Estimated by a model fitted to DFT

[surrogate DFT-HSE06] β-gallia, W replacing Ga complexed with the Co interstitial: binding energy E_b (W_Ga^+ + Co_i^+ ⇌ (W_Ga-Co_i)^2+, energy released on pairing) = -0.39 eV